Q: What does ML-r2SCAN give for VFe9Al2 (space group No. 123)?
A: The ε_1 at 633 nm is -4.9.

Q: What does ML-r2SCAN give for Co2AuGa (space group No. 63)?
A: The ε_1 at 633 nm is -6.3.

Task: estimate the ML-r2SCAN result for Y6Al2Cu3Ag12Ge9Ir12 (space group No. 187).
Answer: ε_1 at 633 nm -2.0

Q: What does ML-r2SCAN give for SrCr3Si (space group No. 166)?
A: The ε_1 at 633 nm is 6.5.